Task: estimate the ML-HSE06 result for Ga–Ge–Sb–Te–Se glass (7 at.% Ga, 49 at.% Ge, 8 at.% Sb, 10 at.% Te and 26 at.% Se) (remark: a learned potential made the glass).
Answer: estimated band gap excluding tail states 1.51 eV

Task: estimate the ML-r2SCAN result for monoclinic Ni₃HfO₅ (001) (#11) (from the bulk band edges).
Answer: E_vac − E_VBM 5.58 eV